Predictions of a model fitted to DFT for known or invented materials.

[ML-r²SCAN] fcc Ag, isolated Ni impurity: ΔH_sol (elemental solute reference) = 0.94 eV
[ML-r2SCAN+rVV10] Na2Pb3CeSe6 [C2/m], (20-1) surface: ionization potential = 4.79 eV
[ML-r²SCAN] Sr2Al8Sn7Ir2Au [Fm-3m, cubic]: ΔHf = -0.42 eV per atom
[ML-r2SCAN+rVV10 with HSE06 band edges] P63/mmc GaSe(0001) on Fm-3m SrSe(100): hole barrier from GaSe into SrSe = -0.46 eV
[ML-r2SCAN, quasi-harmonic to first order] gallium aluminum boride Ga2AlB3 [P-3m1, trigonal]: r2SCAN-calculated average linear thermal expansivity at T = 300 K = 15.6 10⁻⁶/K
[ML-r2SCAN+rVV10] Ru(0001)–Ti-terminated Ti2AlC(0001) interface (remark: this method failed a lab check): ideal work of separation (W_sep) = 5.87 J m⁻²
[ML-r2SCAN+rVV10] (021)-oriented GePbSeS surface [Pban, orthorhombic], from the bulk band edges: ionization potential = 4.97 eV
[ML-r2SCAN, quasi-harmonic to first order] magnesium nickel silicide MgNi6Si6 [I4/mmm, tetragonal]: r2SCAN-calculated average linear thermal expansivity at T = 300 K = 11.3 10⁻⁶/K
[ML-r2SCAN+rVV10] CuAu(101) on KCl(001) (rock salt structure) (remark: this method failed a lab check): ideal work of separation (W_sep) = 0.40 J m⁻²
[ML-HSE06] Na5LiCl6 [C2/m]: estimated band gap = 6.82 eV
[ML-PBEsol] MoNi5Pt6 [Immm], (310) surface: electron work function = 5.21 eV
[ML-r2SCAN+U] yttrium magnesium cobalt oxide YMg30CoO32 [P4/mmm, tetragonal]: modulus of elasticity in shear = 126 GPa
[ML-r²SCAN] Cr2USe6 [C2/m]: intrinsic resistivity at 300 K = 128 μΩ-cm
[ML-HSE06 with spin–orbit coupling] In0.625Ga0.375As/In0.5Al0.5As on InP(001) (remark: this method failed a lab check): hole barrier from In0.625Ga0.375As into In0.5Al0.5As = 0.30 eV
[ML-r2SCAN+rVV10] Cs3Sb [Fm-3m]: K0 = 13.1 GPa
[ML-r2SCAN+rVV10 with HSE06 band edges] Mg(0001)–LaInO3(001) interface: n-type Schottky barrier height = 0.72 eV